Estimated by a model fitted to DFT

Task: estimate the estimated DFT-HSE06 result for Be_Zr–C_i in m-ZrO2.
Answer: binding energy (positive if they attract) (Fermi level at mid-gap) 4.15 eV